compound & symmetry & case & method & remark & result \\
\hline
rhombohedral HfO$_{12}$P$_3$Ta & R3c & - & ML-r2SCAN & without LO-TO splitting & highest optical phonon frequency at Γ 1297 cm^-1 \\
orthorhombic Ga$_2$Li$_2$S$_3$Te & Fdd2 & - & ML-r²SCAN+rVV10 & - & isotropic average of the lattice thermal conductivity tensor at 300 K without isotopic disorder (phonon Boltzmann equation, r2SCAN meta-GGA) 6 W m-1 K-1 \\
Bi2Mo3O12 & P21/c & F on O's site & ML-r²SCAN with HSE06 band edges & further charges may be stable & (+1/0) charge transition level above the VBM 2.9 eV \\
a-P-Ti-Si-O-N (cation ratio P:Ti:Si = 46:40:14, N/(N+O) = 0.5) & - & - & ML-r2SCAN & a learned potential made the glass & zero-frequency dielectric constant 14 \\
PbSe(110)/KDyS$_2$(0001) & - & - & ML-r²SCAN+rVV10 with HSE06 band edges & 4f levels left out & valence band discontinuity ΔE$_v$ (positive if higher in PbSe) 0.0 eV \\
tetragonal InNi$_2$SbTi$_2$ & I$\bar{4}$ & - & ML-r2SCAN & - & electron band mass 1.0 m_e \\
junction between In$_{0.1875}$Al$_{0.125}$Ga$_{0.6875}$As$_{0.625}$P$_{0.375}$ and AlAs$_{1-x}$P$_x$ (x = 0.9375), pseudomorphic on In$_{0.3125}$Al$_{0.6875}$P(001) & - & - & ML-HSE06 with spin–orbit coupling & this method failed a lab check & valence band discontinuity ΔE$_v$ (positive if higher in In$_{0.1875}$Al$_{0.125}$Ga$_{0.6875}$As$_{0.625}$P$_{0.375}$) 0.8 eV \\
In32NP31 & P-43m & (111) surface & ML-r²SCAN+rVV10 & - & γ$_{surf}$ 1.1 J m⁻² \\
Ti$_2$GaN(0001)/RuIn$_3$(100) interface & - & - & ML-r²SCAN+rVV10 & this method failed a lab check & work of separation per unit area 3.5 J m⁻² \\
CdCuO2 & Fd-3m & - & ML-HSE06 & - & predicted energy gap 2.1 eV \\
film of a-Si$_{0.6}$Sc$_{0.4}$O$_{1.8}$ on 1L MoS$_2$ & - & - & ML-r²SCAN with hybrid band edges & a learned potential made the glass; this method failed a lab check & conduction band offset (Si$_{0.6}$Sc$_{0.4}$O$_{1.8}$ relative to MoS$_2$) 2.7 eV \\
orthorhombic BiS$_3$Sc & Cmc2$_1$ & - & ML-r²SCAN+rVV10, without spin-orbit coupling, averaged at 300 K, over all directions & - & avg. m$_h$* 0.8 m_e \\
1L HfS$_2$ in contact with Os(10$\bar{1}$0) & - & - & ML-r²SCAN+rVV10 & - & W$_{ad}$ (unrelaxed) 1.9 J m⁻² \\
monoclinic Mo$_4$N$_9$Sc$_3$Ti (010) surface & Cm & - & ML-RPBE & - & H adsorption energy (RPBE) -0.7 eV \\
C9H13AgI2N4S & P-1 & - & ML-r²SCAN+rVV10 & - & predicted energy gap 2.7 eV \\
a-Si–Se (63 at.% Si and 37 at.% Se) & - & - & ML-r²SCAN+rVV10 & a learned potential made the glass & formation energy -0.1 eV atom⁻¹ \\